Approximate values from a learned model for known or invented materials:

formula, method, interface energy [J/m²]
YGa contact on AlGaSb2(110), ML-r2SCAN, -0.01
ScNiSi on InGaAs2(110), ML-r2SCAN, 0.40
Sc3RuC4 contact on AlN(000-1), ML-r2SCAN, 1.65
Er2Pt on AlGaAs2(001), ML-r2SCAN, -0.78
TiCr2 contact on H-terminated diamond(001), ML-r2SCAN, 2.94
RhTe contact on CdSe(0001), ML-r2SCAN, 0.40
HfMo2 contact on β-Ga2O3(001), ML-r2SCAN, -1.96
NbGa3 contact on Ge(001), ML-r2SCAN, 1.09
GdB6 contact on InGaAs2(001), ML-r2SCAN, 0.47
Hf on H-terminated diamond(111), ML-r2SCAN, 0.96
"Sc5Si3 on Si(111), with segregated Hf", ML-r2SCAN, 0.36
Sc5Si3 contact on BAs(001), ML-r2SCAN, 0.12
CrP2 contact on AlSb(110), ML-r2SCAN, 1.16
Sn on AlGaAs2(001), ML-r2SCAN, 0.46
Cu3Se2 contact on CdS(0001), ML-r2SCAN, 0.31
Ni5Ga3 contact on H-terminated diamond(111), ML-r2SCAN, 0.42
PtGa2 on InGaAs2(110), ML-r2SCAN, 0.77
Hf2Si contact on In2AsP(001), ML-r2SCAN, 0.23
ErAu2 contact on c-BN(001), ML-r2SCAN, 3.58
Co contact on AlGaSb2(001), ML-r2SCAN, 1.56
PtSi contact on BeTe(110), ML-r2SCAN, 1.02
Ir contact on Cd2SeTe(001), ML-r2SCAN, 1.48
InBi contact on Si(111), ML-r2SCAN, 0.57
Mo3Ge contact on AlP(110), ML-r2SCAN, 1.49
IrGa contact on GaN(10-10), ML-r2SCAN, 1.24
TaTe2 contact on SiGe(110), ML-r2SCAN, 0.92
Mg2Au contact on 4H-SiC(000-1), ML-r2SCAN, 1.65
Sb contact on GaAs(110), ML-r2SCAN, 0.61
Ag3Sb contact on AlN(0001), ML-r2SCAN, 1.89
Zr6FeAl2 contact on 3C-SiC(110), ML-r2SCAN, 1.50
ZrNi3 on AlGaSb2(001), ML-r2SCAN, 0.75
"CuS on Si(110), with segregated P", ML-r2SCAN, 0.09